Surrogate-model predictions for materials that may not exist

Calculations on KTaO3/PbSnO3 on AgNbO3(001) with an ML model of a dielectric-dependent hybrid + SOC (remark: this method failed a lab check) yield a VBO (first layer − the second layer) of -0.7 eV.